- AlAuGeTe4 in C2: ML-r2SCAN+rVV10 directionally averaged lattice thermal conductivity κl at 300 K for a monoisotopic composition (Peierls–Boltzmann equation, r2SCAN) 1.38 W m-1 K-1
- Zn3InGaO6 in R3m, Be on In's site, in the growth that favours it most: ML-r2SCAN with HSE06 band edges (remark: further charges may be stable) energy of defect formation with the Fermi level at the gap centre 1.87 eV
- ZnPt2Sc in P4/mmm: ML-DFT-r2SCAN formation energy from the elements -1.02 eV per atom
- BiRuNb in F-43m: ML-r2SCAN+rVV10 estimated band-gap energy 0.63 eV
- Ni3V2Sr5SeS12 in Pbam, native S interstitial (S(i)): ML-DFT-HSE06 (remark: further charges may be stable) charge-state transition level (0/1+) referenced to the VBM 0.40 eV
- ZrV4S8 in P63/mmc: ML-HSE06+D3 estimated band-gap energy 0.76 eV
- hafnium metal in P63/mmc, Sc as a dilute alloying solute: ML-DFT-r2SCAN solution energy relative to the elemental solute 0.02 eV
- Sn2Li5 in R-3m, neutral Sn vacancy (V(Sn)), Sn-rich: ML-DFT-r2SCAN energy of formation 1.91 eV
- Re(0001) on NaTaO3(001) (orthorhombic perovskite structure): ML-r2SCAN+rVV10 with HSE06 band edges Schottky barrier to the conduction band 0.32 eV
- silicon dioxide in C2/c, Cu in an interstitial position (Cu(i)): an ML model of the study of a defect (r2SCAN, against HSE06's band edges, with one trapped carrier's self-interaction removed) (remark: further charges may be stable) ΔHf of the defect at EF = E_VBM + Eg/2 in its most favorable growth limit 2.48 eV
- a-(SiO2)0.42(MgO)0.35(SrO)0.23: ML-r2SCAN+rVV10 (remark: a learned potential made the glass) formation energy -3.11 eV per atom
- RhNb4Ta4 in I4/mmm, (213)-oriented surface: ML-DFT-r2SCAN nitrogen adsorption energy calculated with the r²SCAN functional -2.98 eV
- Mg3Pu4RaK8O24 in P2/c: ML-DFT-HSE06 estimated band-gap energy 2.50 eV
- PbTiO3–LaScO3 heterointerface on a (001) BaZrO3 substrate: an ML model of a dielectric-dependent hybrid + spin-orbit coupling (remark: this method failed a lab check) hole barrier from PbTiO3 into LaScO3 1.03 eV
- Zn3Co2Ir3 in P-62m, (11-22)-oriented surface: ML-DFT-r2SCAN surface energy σ 1.84 J/m^2
- holmium vanadate in I41/a: ML-DFT-r2SCAN high-frequency dielectric constant ε∞ (r2SCAN) 4.69